Machine-learning estimates, not calculations

Task: estimate the estimated HSE06 result for the La–C complex (La(Al)–C(i)) in α-Al2O3 [R-3c, rhombohedral] (remark: shallow levels aren't counted).
Answer: E(2+/+) - E_VBM 2.6 eV

Q: What does ML-predicted HSE06 give for Na migration by the vacancy mechanism in Ga2O3 [C2/m] (β-phase, on Ga's site, paired with a vacancy of Ga, charge -5)?
A: The migration barrier is 2.02 eV.

Q: What does ML-estimated HSE06 give for F on C's site next to interstitial Be in 4H-SiC [P63mc]?
A: The pair binding energy (isolated defects minus complex) for (F(C)-Be(i))• formed from F(C)• + Be(i)× is 1.68 eV.

Task: estimate the ML-HSE06 result for the Mo–Ni complex (Mo(Hf)–Ni(i)) in monoclinic HfO2 [P2_1/c, monoclinic] (remark: shallow levels aren't counted).
Answer: E(+/0) - E_VBM 3.3 eV

Q: What does estimated HSE06 give for the Mn–Mn complex (Mn(Ga)–Mn(Ga)) in wurtzite GaN (remark: shallow levels aren't counted)?
A: The E_CBM - E(-/2-) is 0.9 eV.

Q: What does estimated HSE06 give for the In–Pd complex (In(Si)–Pd(Si)) in Si-I?
A: The pair binding energy (isolated defects minus complex) for neutral defects is 1.21 eV.

Q: What does ML-estimated HSE06 give for B on Si's site next to a vacancy of Si in α-quartz SiO2 [P3221]?
A: The pair binding energy (isolated defects minus complex) for (B(Si)-Va(Si))′′′′ formed from B(Si)′ + Va(Si)′′′ is -1.23 eV.

Task: estimate the surrogate HSE06 result for the Zr–Co complex (Zr(Al)–Co(i)) in rhombohedral LaAlO3 [R-3c, rhombohedral].
Answer: pair binding energy (isolated defects minus complex) for EF at the VBM -0.32 eV

Q: What does surrogate HSE06 give for Pt(i) migration in ordered crystalline InGaZnO4 [P2/m, monoclinic] (q=0)?
A: The migration barrier is 1.19 eV.

Q: What does ML-estimated HSE06 give for the Sn–vacancy complex (Sn(Zr)–Va(O)) in monoclinic ZrO2 [P2_1/c, monoclinic] (remark: shallow levels aren't counted)?
A: The E_CBM - E(2+/0) is 2.15 eV.

Task: estimate the ML-predicted HSE06 result for As on O's site next to Si on Zr's site in HfZrO4 [Pc] (an ordered alloy) (remark: shallow levels aren't counted).
Answer: E(5+/3+) - E_VBM 1.92 eV

Q: What does ML-predicted HSE06 give for Ru migration by the interstitial mechanism in Ge [Fd-3m] (diamond-cubic, charge +1)?
A: The migration barrier is 0.65 eV.